Estimated by a model fitted to DFT

ML-HSE gives substitutional Ga on the B site neighboring an interstitial Cu atom (Ga_{B}–Cu_{i}) in hexagonal BN a pair binding energy for (Ga_{B}-Cu_{i})⁺ formed from Ga_{B}⁰ + Cu_{i}⁺ (energy cost of separating the pair) of 0.56 eV.
ML-HSE predicts that C on O's site next to interstitial Cu in beta-Ga2O3 [C2/m] has a pair binding energy for (C_{O}-Cu_{i})⁺ formed from C_{O}⁰ + Cu_{i}⁺ (energy cost of separating the pair) of 0.57 eV.
ML-predicted HSE gives substitutional Mg on the Si site neighboring substitutional Zn on the Si site (Mg_{Si}–Zn_{Si}) in 4H-SiC [P63mc] a pair binding energy for neutral pair from neutral constituents (energy cost of separating the pair) of 0.49 eV.
surrogate HSE gives substitutional Ge on the Hf site neighboring substitutional W on the Hf site (Ge_{Hf}–W_{Hf}) in ordered Hf0.5Zr0.5O2 [Pc] (an ordered alloy) a pair binding energy for (Ge_{Hf}-W_{Hf})²⁻ formed from Ge_{Hf}²⁻ + W_{Hf}⁰ (energy cost of separating the pair) of 0.11 eV.
ML-estimated HSE predicts that a substitutional C atom neighboring a substitutional P atom (C_{Si}–P_{Si}) in Si has a pair binding energy for neutral pair from neutral constituents (energy cost of separating the pair) of -0.09 eV.
ML-predicted HSE predicts that As on Hf's site next to Ca on Hf's site in monoclinic HfO2 [P21/c] has a pair binding energy for (As_{Hf}-Ca_{Hf})⁻ formed from As_{Hf}⁺ + Ca_{Hf}²⁻ (energy cost of separating the pair) of 0.89 eV.
ML-estimated HSE gives substitutional C on the P site neighboring substitutional O on the P site (C_{P}–O_{P}) in GaP a pair binding energy for neutral pair from neutral constituents (energy cost of separating the pair) of 1.88 eV.
ML-HSE predicts that a substitutional F atom neighboring an interstitial C atom (F_{Ge}–C_{i}) in Ge has a pair binding energy for Fermi level in the middle of the gap (energy cost of separating the pair) of 2.73 eV.
ML-estimated HSE gives substitutional Ca on the Ga site neighboring substitutional Zr on the Ga site (Ca_{Ga}–Zr_{Ga}) in GaN a pair binding energy for (Ca_{Ga}-Zr_{Ga})⁰ formed from Ca_{Ga}⁻ + Zr_{Ga}⁺ (energy cost of separating the pair) of 0.56 eV.
ML-predicted HSE gives substitutional Mn on the La site neighboring an interstitial Li atom (Mn_{La}–Li_{i}) in A-type La2O3 a pair binding energy for (Mn_{La}-Li_{i})⁰ formed from Mn_{La}⁻ + Li_{i}⁺ (energy cost of separating the pair) of 0.57 eV.
estimated HSE predicts that substitutional Ge on the Mo site neighboring substitutional Se on the S site (Ge_{Mo}–Se_{S}) in molybdenite (MoS2) [P63/mmc] has a pair binding energy for Fermi level at the conduction band minimum (energy cost of separating the pair) of -0.05 eV.
estimated HSE gives substitutional Nb on the Ga site neighboring substitutional O on the As site (Nb_{Ga}–O_{As}) in GaAs a pair binding energy for neutral pair from neutral constituents (energy cost of separating the pair) of 0.93 eV.
ML-HSE gives substitutional Ta on the Zn site neighboring an interstitial Cu atom (Ta_{Zn}–Cu_{i}) in ZnSe a pair binding energy for neutral pair from neutral constituents (energy cost of separating the pair) of 0.97 eV.
ML-estimated HSE predicts that substitutional Nb on the In site neighboring substitutional Sn on the In site (Nb_{In}–Sn_{In}) in bixbyite In2O3 has a pair binding energy for neutral pair from neutral constituents (energy cost of separating the pair) of -0.63 eV.
ML-estimated HSE predicts that substitutional Fe on the Al site neighboring substitutional Hf on the Al site (Fe_{Al}–Hf_{Al}) in AlN has a pair binding energy for (Fe_{Al}-Hf_{Al})²⁻ formed from Fe_{Al}⁻ + Hf_{Al}⁻ (energy cost of separating the pair) of 0.57 eV.
ML-predicted HSE gives substitutional Si on the Zr site neighboring substitutional W on the Zr site (Si_{Zr}–W_{Zr}) in monoclinic ZrO2 [P21/c] a pair binding energy for (Si_{Zr}-W_{Zr})³⁻ formed from Si_{Zr}²⁻ + W_{Zr}⁻ (energy cost of separating the pair) of -0.26 eV.